Estimates, from a fitted model

For each compound: ML-estimated hardness [GPa]; ML-estimated total thermal conductivity [W/(m K)]; ML-estimated maximum zone-centre phonon frequency [cm-1]
Be0.7O0.3Co: 10, 42, 643
Al0.93B1.7O0.3: 19, 23, 1019
Nb5Au0.2Ge2.8: 9, 11, 310
RuW2: 8.0, 21, 254
Dy2MnO8Zr2: 9, 1.9, 739
AsO12: 1.5, 2.0, 1469
Ta0.2W0.8N0.94: 19, 21, 596
Be6Bi8Cu2Yb3: 3.0, 4.1, 466
Co0.9Cu0.1Pd3: 1.8, 64, 235
Fe1.48Co0.52B: 12, 22, 635
Li3NbTe4: 1.3, 2.1, 368
Tl0.98Cs0.02Cl: 0.14, 0.54, 57.2
Mo0.89Fe0.11: 6.8, 26, 288
B6EuLi12: 3.1, 6.5, 764
HfNbTiRhZr: 4.7, 9, 278
DyNiSn2: 2.8, 19, 220
CNb2Pb: 3.4, 25, 623
ZrNbW: 5.6, 27, 287
Pr2Pd2F5: 4.3, 9, 440
CMg3: 3.9, 28, 488
RhSiTb: 6.7, 12, 332
B0.25C0.75N (Pnnm): 13, 40, 2100
MgSrTl3: 1.5, 19, 170
BiCo: 3.9, 16, 235
Nb2S0.08O4.92: 7.1, 2.6, 952
NaNiO4P: 5.4, 3.8, 1118
AlBCo2: 11, 46, 639
SSi: 3.3, 10, 538
As2F6: 0.9, 1.3, 686
Ni1.35Cu0.02Sb0.55Pt: 3.4, 21, 236
NbRuTaW: 7.6, 40, 257
Ba3Si4Sr5: 1.7, 1.0, 217